ML-r²SCAN predicts that Na3PS4 (space group I-43m) has a r2SCAN high-frequency relative permittivity of 3.9.
ML-HSE predicts that BaBi<sub>2</sub>F<sub>12</sub> (barium bismuth fluoride) (space group P-1) has a high-frequency relative permittivity of 2.4.